# Predictions of a model fitted to DFT for real and hypothetical materials (not first-principles results)

According to ML-r2SCAN with HSE06's shift, glassy Si0.59Al0.28Ca0.13O1.73 (remark: a learned potential made the glass; this method failed a lab check) has an estimated Tauc gap of 6.72 eV. At the ML-r2SCAN with HSE06's shift level, glassy Sn0.14Si0.27Se0.59 (remark: a learned potential made the glass; this method failed a lab check) shows an estimated Tauc gap of 1.92 eV. At the ML-r2SCAN with HSE06's shift level, glassy Ge0.04As0.57Te0.39 (remark: a learned potential made the glass; this method failed a lab check) shows an estimated Tauc gap of 0.67 eV. According to ML-r2SCAN with HSE06's shift, amorphous Zr83Al9P8 oxide (remark: a learned potential made the glass; this method failed a lab check) has an estimated Tauc gap of 5.18 eV. According to ML-r2SCAN with HSE06's shift, glassy Hf0.23Ge0.12Te0.24S0.41 (remark: a learned potential made the glass; this method failed a lab check) has an estimated Tauc gap of 1.51 eV. At the ML-r2SCAN with HSE06's shift level, glassy BSiOxNy (B:Si = 59:41, O:N = 52:48) (remark: a learned potential made the glass; this method failed a lab check) shows an estimated Tauc gap of 4.93 eV. At the ML-r2SCAN with HSE06's shift level, amorphous Bi44Pb29Te18Co9 oxide (remark: a learned potential made the glass; this method failed a lab check) shows an estimated Tauc gap of 3.09 eV. At the ML-r2SCAN with HSE06's shift level, amorphous Ta65Ti35 oxide (remark: a learned potential made the glass; this method failed a lab check) shows an estimated Tauc gap of 4.32 eV. According to ML-r2SCAN with HSE06's shift, glassy Si0.11Te0.5S0.39 (remark: a learned potential made the glass; this method failed a lab check) has an estimated Tauc gap of 0.73 eV. According to ML-r2SCAN with HSE06's shift, glassy Al0.69Ga0.14Se0.17 (remark: a learned potential made the glass; this method failed a lab check) has an estimated Tauc gap of 1.72 eV. According to ML-r2SCAN with HSE06's shift, glassy Si0.5Mg0.34Ti0.16O1.66 (remark: a learned potential made the glass; this method failed a lab check) has an estimated Tauc gap of 4.52 eV. At the ML-r2SCAN with HSE06's shift level, glassy As0.54Te0.07Se0.39 (remark: a learned potential made the glass; this method failed a lab check) shows an estimated Tauc gap of 1.22 eV.